Properties predicted by machine learning for materials that may not exist.

## tetragonal WCoNi2 [I4/mmm, #139]
ML-DFT-r2SCAN results
daylight through a 10 nm film: 10.5 %

## orthorhombic BaHfSe3 [Pnma, #62]
ML-DFT-r2SCAN results
elastic constant (C33): 88 GPa

## Sc2InN3 [C2/m]
ML-DFT-r2SCAN results
cohesive energy: 5.54 eV/atom

## hexagonal BiInO3 [P63cm, #185]
ML-DFT-r2SCAN results
elastic constant (C11): 163 GPa